Surrogate-model predictions

compound & space group & case & theory & remark & result \\
\hline
AlN & P63mc & substitutional Na on the Al sublattice diffusing with a Al vacancy in the -5 charge state, wurtzite & estimated r2SCAN & - & migration barrier 2.52 eV \\
diamond cubic Si & Fd-3m & F_i-Mn_i complex & ML-HSE06 & - & defect-pair binding energy for F_i(-1) + Mn_i(+1) → F_i–Mn_i(0) 1.3 eV \\
zinc-blende GaSb & - & La on Ga's site next to interstitial O & estimated HSE06 & - & binding energy associated with La_Ga(0) + O_i(0) → La_Ga–O_i(0) 0.27 eV \\
bixbyite Y2O3 & - & Zn_Y-V_Y complex & surrogate HSE06 & shallow levels aren't counted & +1/0 thermodynamic level (from VBM) 0.97 eV \\
monoclinic HfO2 & - & Mn-on-Hf substitution paired with interstitial O at nearest-neighbour distance & estimated HSE06 & shallow levels aren't counted & +2/+1 level, VBM-referenced 0.72 eV \\
zincblende AlAs & - & diffusion of interstitial vanadium, charge state 0 & ML-predicted hybrid DFT (HSE06) & - & migration barrier 1.51 eV \\
bulk 2H-MoS2 & - & one P atom in place of a host Mo atom paired with the O_S substitutional defect at nearest-neighbour distance & ML-predicted HSE06 & - & reaction energy gain for O_S(0) + P_Mo(-1) → O_S–P_Mo(-1) 0.21 eV \\
zinc-blende SiGe & - & Ag on Ge's site next to H on Ge's site, an ordered alloy & ML-estimated HSE06 & - & binding energy evaluated at the valence band's top 1.28 eV \\
ZrO2 & P21/c & Lu interstitial carrying total charge +1, monoclinic & ML-r2SCAN & - & migration barrier 2.38 eV \\
tetragonal SrTiO3 & - & Ca_Ti-Te_O complex & ML-predicted HSE06 & - & defect-pair binding energy for Ca_Ti(-2) + Te_O(+4) → Ca_Ti–Te_O(+2) 0.9 eV \\
ZrSiO4 & - & Re on interstitial sites in charge state +3, zircon-type & ML-predicted r2SCAN & - & kinetic barrier to long-range diffusion 1.3 eV \\
cubic Sc2O3 & Ia-3 & 1NN complex of substitutional C on the Sc site with C on the Sc sublattice & ML-HSE06 & shallow levels aren't counted & -2/-4 ionization level above the VBM 4.96 eV \\
β-Si3N4 & - & P_N-Cr_i pair & estimated HSE06 & shallow levels aren't counted & thermodynamic charge transition level (+3/+2) from the valence band 0.35 eV \\
SiC & - & Mn atom at an interstitial site in the +2 charge state, 4H & estimated r2SCAN & - & hopping barrier for long-range diffusion 2.91 eV \\
c-In2O3 & - & complex of one S atom in place of a host O atom and O occupying one In site at nearest-neighbour separation & surrogate HSE06 & - & binding energy for E_F pinned at the host's own trapped hole's level 1.57 eV \\
zinc-blende CdTe & - & C_Te with a neighbouring V_Te, q = 0 & ML-estimated HSE06 & - & migration barrier 1.66 eV \\
BN & F-43m & first-neighbour pair formed by the Sn_B substitutional defect and one Si atom in place of a host B atom & ML-predicted HSE06 & - & association energy for Si_B(0) + Sn_B(-1) → Si_B–Sn_B(-1) 1.27 eV \\
zinc-blende GaAs & - & lithium replacing a gallium atom paired with substitutional selenium on the arsenic sublattice & surrogate HSE06 & shallow levels aren't counted & transition level above valence band (0/-1) 0.04 eV \\
zinc-blende ZnSe & F-43m & complex of substitutional Cl on the Se sublattice and a Cu_i interstitial & ML-HSE06 & - & binding energy (positive if they attract) (Cl_Se(+1) + Cu_i(-1) → Cl_Se–Cu_i(0)) 0.78 eV \\
hexagonal GaN & - & nearest-neighbor pair of interstitial Be and La replacing a Ga atom & ML-HSE06 & - & charge-neutral pair binding energy 0.44 eV \\
bulk 2H-WS2 & - & interstitial Ni atom and the Re_W substitutional defect side by side & estimated HSE06 & - & energy gain upon Re_W(+1) + Ni_i(0) → Re_W–Ni_i(+1) -0.07 eV \\
Si2N2O & Cmc21 & Ba_Si-C_O pair & estimated HSE06 & - & binding energy (positive if they attract) (Fermi level at the conduction band's bottom) -2.09 eV \\
monoclinic Ga2O3 & - & Zn at a site normally held by Ga and a single Cl interstitial on neighbouring sites & estimated HSE06 & - & defect-pair binding energy for Zn_Ga(-1) + Cl_i(0) → Zn_Ga–Cl_i(-1) 0.43 eV \\
zinc-blende ZnTe & - & complex of a fluorine atom occupying a tellurium site and phosphorus substituting for tellurium & estimated HSE06 & shallow levels aren't counted & 0/-2 thermodynamic level below the CBM 0.43 eV \\